Estimated by a model fitted to DFT

ML-predicted HSE06 run on baddeleyite-type HfO2, Si replacing an O atom next to the O vacancy (remark: shallow levels aren't counted) finished: ε(+4/+2) referenced to the valence band edge = 2.4 eV
ML-estimated HSE06 run on 3C-SiC, Sn at a site normally held by Si in the first coordination shell of the B_C substitutional defect (remark: shallow levels aren't counted) finished: transition level above valence band (0/-1) = 1.03 eV